Estimates, from a fitted model

Columns: ML-estimated band gap [electron volts]; ML-estimated characteristic Debye temperature [kelvins]; ML-estimated modulus of compression [GPa]; ML-estimated volume per atom [Å³]
BaHf$_{0.96}$Zr$_{0.04}$N$_{2}$ 2.11 289 101 17.8
PB$_{3}$ 2.90 1052 155 10.0
TaAgTe$_{2}$O$_{7}$ 3.41 304 53 14.4
Ca$_{4}$AsPO 1.78 398 63 22
Fe2IrSe4 0.50 226 61 18.0
Bi3CuGeSe7 0.72 178 40.8 26
Sr$_{4}$Bi$_{6}$O$_{13}$ 2.77 234 45.7 17.6
SnPbS2.99Se0.01 1.01 218 39.1 23
K$_{3}$MoBrO$_{4}$ 4.41 228 24.0 21
Cd$_{4}$Ru$_{2}$I$_{3}$ 1.45 154 34.6 27
Sr0.8Ca1.2MgO2F2 6.77 513 98 13.4
Mg$_{0.0388}$Mn$_{0.9312}$S$_{2}$ 1.97 352 64 19.1
LaMnVO$_{5}$ 2.01 405 97 13.3
Ag$_{2}$FeGeTe$_{4}$ 0.66 163 41.0 29
Sr$_{0.4}$Mg$_{0.6}$F$_{2}$ 10.75 437 73 13.2
Mg$_{2}$Ge$_{0.15}$Si$_{0.85}$ 0.78 559 55 21
Zn$_{0.7}$Ga$_{0.7}$P$_{0.3}$S$_{0.3}$ 1.68 318 65 19.8
Li2Te2O7 3.85 508 100 10.8
CdInS$_{3}$ 2.20 233 69 22
AgP$_{4.5}$Sb$_{10.5}$ 0.47 220 50 26
AgAsSe$_{2}$O$_{7}$ 3.60 300 42.5 13.8
Eu$_{2}$SmGaTe$_{5}$ 0.94 171 36.9 32
YMgAgBi$_{2}$Se$_{6}$ 0.84 195 49.2 26
Zr$_{0.12}$Ti$_{0.88}$S$_{3}$ (P2$_{1}$/m, monoclinic) 1.09 329 47.2 18.6
CoSnO$_{3}$ 2.31 471 178 11.2
Eu3H3N2O8 2.73 323 71 11.3
BaTa$_{0.96}$Se$_{0.04}$NO$_{2}$ 1.81 420 164 14.3
HfSe1.83Te0.17 0.81 194 37.2 25
CsCeZnS$_{3}$ (Cmcm, orthorhombic) 2.68 204 27.9 29
Dy$_{0.03}$Bi$_{0.97}$AsO$_{4}$ 3.53 326 111 13.3
Tl$_{0.5}$Ga$_{0.8}$Ge$_{0.5}$Se$_{2}$ 1.89 174 26.4 27
GaAs3N3Cl9 3.64 162 10.7 26